Rough figures, taken from calculations and perturbed at random

{"formula": "LiTaO3", "sg": "R3c", "case": "+1 state of diffusing Ag interstitials, rhombohedral", "xc": "approximate r2SCAN", "diffusion barrier (in all three dimensions) [eV]": 2.12}
{"formula": "bixbyite In2O3", "case": "H_i-H_i pair", "xc": "approximate HSE06", "binding energy for E_F pinned at the host's own trapped hole's level [eV]": -0.32}
{"formula": "InGaZnO4", "sg": "P2/m", "case": "N_O-Zn_Ga complex, an ordered alloy", "xc": "approximate HSE06", "remark": "N_O–Zn_Ga(+3) may not be converged; the host may rearrange around N_O–Zn_Ga(+2)", "energy of the +3/+2 transition above the valence band top [eV]": 1.5}
{"formula": "monoclinic Ga2O3", "case": "single Zr atom replacing Ga and In occupying one Ga site side by side", "xc": "approximate HSE06", "binding energy (positive if they attract) (Fermi level at the conduction band's bottom) [eV]": 0.19}
{"formula": "rutile GeO2", "sg": "P42/mnm", "case": "Ge vacancy", "xc": "approximate HSE06", "remark": "the host may rearrange around v_Ge(-1); v_Ge can rearrange into a lower defect", "transition level below conduction band (-1/-2) [eV]": 1.85}
{"formula": "SiGe", "sg": "F-43m", "case": "interstitially diffusing Sn in charge state 0, ordered zinc-blende", "xc": "approximate r2SCAN", "hopping barrier for long-range diffusion (in all three dimensions) [eV]": 0.94}
{"formula": "zinc-blende BAs", "case": "substitutional Si on the B site paired with the As_B substitutional defect at nearest-neighbour distance", "xc": "approximate HSE06", "transition level above valence band (0/-1) [eV]": 1.44}
{"formula": "Si3N4", "case": "interstitial P atom with charge -1, β-phase", "xc": "approximate HSE06", "diffusion barrier (along [0 0 1]) [eV]": 0.31}
{"formula": "bixbyite Y2O3", "case": "nearest-neighbour pair of substitutional Si on the Y site and the O_i defect", "xc": "approximate HSE06", "remark": "the host may rearrange around Si_Y–O_i(+3)", "energy gain upon Si_Y(+2) + O_i(+1) → Si_Y–O_i(+3) [eV]": 0.44}
{"formula": "MgO", "sg": "Fm-3m", "case": "In interstitial [+3], rock-salt", "xc": "approximate r2SCAN", "remark": "In r2SCAN a form with the displaced host atom further from the guest, or the host further rearranged, lies up to 0.9 eV below the lowest compact form", "migration barrier (in all three dimensions) [eV]": 1.37}
{"formula": "zinc-blende ZnSe", "case": "N substituting for Se next to the Zn monovacancy", "xc": "approximate HSE06", "remark": "the host may rearrange around N_Se–v_Zn(+1); N_Se–v_Zn can rearrange into a lower defect; the host may rearrange around v_Zn(+1)", "reaction energy gain for N_Se(-1) + v_Zn(+1) + h⁺ → N_Se–v_Zn(+1) [eV]": 2.29}
{"formula": "4H-SiC", "sg": "P63mc", "case": "substitutional Ti on the Si site in the first coordination shell of a vacancy left by a missing Si atom", "xc": "approximate HSE06", "remark": "Ti_Si–v_Si(+1) can rearrange into a lower defect; Ti_Si–v_Si can rearrange into a lower defect; v_Si can rearrange into a lower defect", "binding energy (positive if they attract) (Ti_Si(0) + v_Si(0) + h⁺ → Ti_Si–v_Si(+1)) [eV]": 0.17}